These calculated values have been blurred a little, so none is exact

At the approximate HSE06 level, Mg on the Hf sublattice next to the Y-on-Hf substitution in monoclinic HfO2 (remark: the host may rearrange around Mg_Hf–Y_Hf(+1)) shows a location of ε(+1/0) above the valence band edge of 0.94 eV.